Estimated by a model fitted to DFT

tetragonal SnO (stannous oxide) (space group No. 129), Mnᵢ migration, tetragonal, charge state +2; ML-DFT (r2SCAN); migration barrier: 0.62 eV
rhombohedral LaAlO3 (space group R-3c), K on La's site next to Li on Al's site; surrogate hybrid DFT (HSE06) (remark: shallow levels aren't counted); transition level above valence band (-3/-4): 1.48 eV